Compound & Space group & System & Functional & E$_{form}$ [eV] \\
\hline
LiGeSiP$_{3}$ & Cm & $\mathrm{V_{Li}}^{×}$ defect, Li-rich regime & ML-r2SCAN meta-GGA & 2.45 \\
picromerite (K$_{2}$Mg(SO$_{4}$)$_{2}$·6H$_{2}$O) & - & $\mathrm{V_{K}}^{×}$ defect, K-rich regime & ML-r2SCAN meta-GGA & 5.68 \\